Estimates, from a fitted model

compound | ML-estimated formation enthalpy [eV/atom]
K<sub>2</sub>Gd<sub>2</sub>Au<sub>2</sub>O<sub>7</sub>: -2.02
Pnma BiS0.94Se0.06I: -0.40
Na<sub>18</sub>Cd<sub>3</sub>FeCl<sub>26</sub>: -1.88
GeTe2S6: -0.13
Ca<sub>3</sub>Sc<sub>2</sub>O<sub>5</sub>S: -3.43
Na<sub>3</sub>SnTe<sub>3</sub>: -0.78
BaZnTeO<sub>5</sub>: -2.02
KNa<sub>2</sub>CaI<sub>5</sub>: -1.64